Rb4Cd3F10 (Cmce) | ML-r²SCAN (remark: without LO-TO splitting) | maximum zone-center phonon frequency (no LO-TO splitting) 465 cm-1